# Output of a DFT surrogate (not simulated directly)

ML-r2SCAN+rVV10 with HSE06 band edges run on cubic YP(100) on top of monoclinic XeF4(10-2) (remark: this method failed a lab check) finished: n-type Schottky barrier = 1.3 eV
ML-r²SCAN run on Nb5Ni2S2 (#64) finished: E_form = -0.6 eV/atom
ML-r2SCAN+rVV10 run on RaGe2NbN5 (#19) finished: E_form = -0.7 eV/atom
ML-r²SCAN run on Sr2CuO3(010) (#8) finished: IP = 3.5 eV
ML-r²SCAN run on LaSi2B28 (P1) finished: average electron effective mass = 0.9 m_e
ML-r2SCAN+rVV10 run on CsLiSeS4 (#140) finished: average electron effective mass = 0.8 m_e
ML-r2SCAN+rVV10 with HSE06 band edges run on cubic ZnTe(110) on tetragonal LaCuOS(101) finished: valence band step from LaCuOS to ZnTe = 0.1 eV
ML-r2SCAN+rVV10 run on P-31m CaSb2O6(11-20) on Fm-3m Rh(100), fit 2 (remark: this method failed a lab check) finished: work of separation (WoS) = 2.3 J/m^2
ML-r2SCAN+rVV10 run on P63/m Si3N4(11-20) on P3121 GeO2(10-11) (remark: this method failed a lab check) finished: work of separation (WoS) = 2.7 J/m^2
ML-r2SCAN with HSE06's shift run on amorphous 54TeO2·46HfO2 (remark: a learned potential made the glass; this method failed a lab check) finished: predicted optical band gap Eg from the Tauc plot = 3.8 eV
an ML model of a dielectric-dependent hybrid+SOC run on PbZr0.75Ge0.25O3/AgTaO3 on Ba0.5Sr0.5HfO3(001) (remark: this method failed a lab check) finished: valence band step from AgTaO3 to PbZr0.75Ge0.25O3 = 0.2 eV
ML-r2SCAN+rVV10 run on SrNiS2 (#115) finished: static k value = 15